Estimated by a model fitted to DFT

compound, space group, system, functional, result
wurtzite ZnO, P63mc, Ge on Zn's site next to Mg on Zn's site, estimated HSE06, binding energy (positive if they attract) (Ge_Zn(0) + Mg_Zn(0) → Ge_Zn–Mg_Zn(0)) -0.01 eV
BN, F-43m, Mg on B's site next to Ta on B's site, estimated HSE06, binding energy (positive if they attract) (Mg_B(-1) + Ta_B(+1) → Mg_B–Ta_B(0)) 1.08 eV
gallium(III) nitride, -, vacancy on the nitrogen sublattice neighboring a native gallium interstitial, surrogate HSE06, binding energy (positive if they attract) (v_N(-1) + Ga_i(+1) → v_N–Ga_i(0)) 3.38 eV
monoclinic IGZO, #10, "nitrogen substitutional on oxygen neighboring a phosphorus substitutional on oxygen, atomically ordered alloy", ML-HSE06, binding energy (positive if they attract) (N_O(0) + P_O(0) → N_O–P_O(0)) 1.03 eV
C, Fd-3m, Ge on C's site next to interstitial O, estimated HSE06, binding energy (positive if they attract) (between neutral defects) 0.03 eV
zinc-blende GaAs, F-43m, Te on As's site next to interstitial Na, ML-predicted HSE06, binding energy (positive if they attract) (between neutral defects) -0.14 eV
cubic Sc2O3, Ia-3, Ni on Sc's site next to Zn on Sc's site, ML-predicted HSE06, binding energy (positive if they attract) (Ni_Sc(0) + Zn_Sc(-1) → Ni_Sc–Zn_Sc(-1)) 0.34 eV
alpha-aluminium oxide, -, sulfur substitutional on oxygen neighboring a vacancy on the aluminum sublattice, ML-HSE06, binding energy (positive if they attract) (S_O(+2) + v_Al(+1) → S_O–v_Al(+3)) 6.95 eV